| crystal | symmetry | method | imaginary part of the dielectric function at 633 nm |
|---|---|---|---|
| La2Cu2In | P4/mbm | ML-DFT-r2SCAN | 16.0 |
| La2CaNi8Pt | R-3m | ML-DFT-r2SCAN | 23.0 |
| Hf5Ru4Al | P4/mmm | ML-DFT-r2SCAN | 25.5 |
| Ta16Be3Fe2B16 | Cmm2 | ML-DFT-r2SCAN | 21.5 |
| CuPt-type CuGaS2 | - | ML-r2SCAN+rVV10 | 2.5 |
| CaLaPdSn2 | C2/m | ML-DFT-r2SCAN | 16.6 |
| Tm3Au2Zn3 | Cmcm | ML-DFT-r2SCAN | 12.7 |
| YCuIn6 | P4/mmm | ML-DFT-r2SCAN | 31.7 |
| La3In2Mg7 | R-3m | ML-DFT-r2SCAN | 20.1 |
| TiZn2 | C2/c | ML-DFT-r2SCAN | 19.1 |
| Au2Ga3Al6 | R-3m | ML-DFT-r2SCAN | 29.0 |
| La2GeSi | P21/m | ML-DFT-r2SCAN | 15.6 |